Machine-learning estimates, not calculations

3C-silicon carbide (space group F-43m), carbon-vacancy-assisted migration of carbon-site vanadium, 1+ charge state
functional: ML-predicted DFT-r2SCAN
migration barrier: 5.7 eV